A fitted model's guesses for known or invented materials (not first-principles results).

## Sr3Cr2O9 in C2/c, Cr self-interstitial (Cr_i), in the growth that favours it most
ML-r²SCAN with HSE06 band edges results
remark: further charges may be stable
defect formation energy at mid-gap: 1.09 eV

## junction between Cd0.75Mg0.25S0.6875Te0.3125 and GaSb on GaSb(001)
ML-HSE06 + spin-orbit coupling results
remark: this method failed a lab check
Ec(GaSb) - Ec(Cd0.75Mg0.25S0.6875Te0.3125): 0.30 eV

## Zr2IrPtCu2Al2 in P-4m2
ML-DFT-r2SCAN results
K0: 172 GPa

## Na5NpO6 in C2/m
ML-DFT-r2SCAN results
static dielectric constant κ: 10.5